Every entry in this file is a machine-learned estimate of what the listed functional would return, not a calculated or measured result. Some random noise has been added.

Estimated interface segregation energy (lowest-energy interface site minus semiconductor bulk site) for Pt7Cu on Si(110) with one Cr atom in an interstitial position at the interface (remark: an idealized interface) (ML-r2SCAN): -1.3 eV.
The ML-HSE06 functional places the interstitial trapping energy (energy before capture minus energy after, neutral charge states throughout) for interstitial Al attached to the dopant-decorated vacancy SV in silicon at 5.15 eV.
Next is the Ru(0001)/SnO2(110) (rutile structure) stack with 9.3 C atoms per square nanometre between the layers (remark: not checked against measurements), where ML-r2SCAN puts the relaxed work of separation (cost per unit area of detaching the film, with the impurity on the more favourable face) at about 1.6 J/m².
Property: neutral complex binding energy; system: the nearest-neighbour pair of B at a site normally held by La and Ta substituting for La in La2O3 (P-3m1); ML-HSE06 value: 0.9 eV.
The ML-r2SCAN result for the interface segregation energy (referenced to the dopant inside the semiconductor, negative if the best interface site attracts it) of the Se_Ge substitutional defect at the plane of contact between CaGe and Ge(001) (remark: an idealized interface) is -2.8 eV.
The binding energy (neutral pair relative to its separate neutral parts, positive if bound) that ML-HSE06 assigns to Mn at an interstitial site and a single Ca atom replacing Sc on neighbouring sites in bixbyite Sc2O3 is 4.8 eV.
Note on the 1NN complex of one Au atom in place of a host Al atom with the B_Al substitutional defect in AlN (P63mc) (remark: all defects neutral): pairwise binding energy with ML-HSE06 is 1.1 eV.
The predicted full dissociation energy (cost of separating the cluster into a vacancy and individual dopants, all neutral) for a vacancy whose nearest neighbours include two Se in germanium, using ML-HSE06, is 4.70 eV.
Note on Ta(110) on Ti-ended Ti5Si3(0001) (Mn5Si3 structure) with an amount of C equivalent to 1/4 ML where the two meet (remark: not checked against measurements): interfacial work of separation with ML-r2SCAN is about 3.1 J/m2.
The value we adopt for the ML-r2SCAN relaxed film-substrate work of separation of the AgMg(110)/α-MoB-type MoB(112) interface after the addition of 6.5e14 atoms/cm² of C (remark: not checked against measurements) is 1.8 J/m².
The predicted best-site segregation energy for interstitial Cr sitting between the HfIr3 film and the Si(001) surface (remark: an idealized interface), using ML-r2SCAN, is -0.80 eV.
